Surrogate-model predictions for possibly hypothetical materials (not simulated directly):

When a K_Ba center in monoclinic Ba₂Sr(O₂)₃ (C2/m) (under the most favorable growth conditions for the defect) is calculated with ML-r2SCAN with HSE06 band edges (remark: further charges may be stable), the formation energy ΔEf with the Fermi level at the center of the bandgap is -0.8 eV.

We ran ML-r²SCAN on triclinic CoTa₂O₆ (P-1) and found that its modulus of rigidity (G) is 71 GPa.